Compound	Symmetry	System	Theory	Remark	Result
triclinic Cs$_{11}$KU$_{6}$Pb$_{2}$S$_{28}$	#2	-	ML-DFT-HSE06	-	high-frequency dielectric constant 5.00
BiHgSiS4	P4/nnc	-	ML-DFT-r2SCAN	-	static dielectric constant κ 19.6
orthorhombic Rb$_{10}$Hf$_{2}$Ta$_{3}$Cu$_{2}$Ag$_{3}$Te$_{20}$	#70	-	ML-DFT-HSE06	-	predicted VBM–CBM gap 0.93 eV
tetragonal BaSbCuCoO$_{5}$	#99	-	ML-r²SCAN+U	-	shear modulus G 50 GPa
crystalline Nb$_{3}$Pd gate electrode on amorphous SiO$_{2}$	-	-	ML-DFT-r2SCAN	a learned potential made the glass	work of adhesion W$_{ad}$ for rigid separation 2.03 J/m^2
tetragonal BaO$_{2}$(001) covered by tetragonal CuAl$_{2}$(110)	-	-	ML-r²SCAN+rVV10	this method failed a lab check	work of separation 4.91 J/m^2
Pb$_{3}$Mo gate electrode on amorphous ZrO$_{2}$	-	-	ML-DFT-r2SCAN	a learned potential made the glass	work of adhesion W$_{ad}$ for rigid separation 0.33 J/m^2
orthorhombic ThFeCo$_{4}$	#65	(110) face	ML-DFT-r2SCAN	-	surface energy per unit area 1.99 J/m^2
a-SiO$_{2}$–Al$_{2}$O$_{3}$–TiO$_{2}$ (87.7 mol% SiO$_{2}$, 7 mol% Al$_{2}$O$_{3}$, 5.3 mol% TiO$_{2}$)	-	-	an ML model of a learned potential	-	density (d) 2.22 g/cm3
Bi17Al6SbO36	P1	-	ML-DFT-HSE06	-	predicted VBM–CBM gap 3.33 eV
Y$_{2}$SiO$_{5}$(001)–AgMg(110) interface	-	-	ML-r²SCAN+rVV10	this method failed a lab check	work of separation 1.10 J/m^2
cubic RuS$_{2}$(100) covered by rhombohedral Bi$_{2}$Te$_{2}$S(0001)	-	-	ML-r²SCAN+rVV10	this method failed a lab check	work of separation 0.57 J/m^2